Predictions of a model fitted to DFT for possibly hypothetical materials:

Within ML-r2SCAN+rVV10 with HSE06 band edges, P63/mmc Hf3Al3C5(0001) on F-43m BP(110) (remark: this method failed a lab check) is found to have a Schottky barrier Φn of 1.4 eV.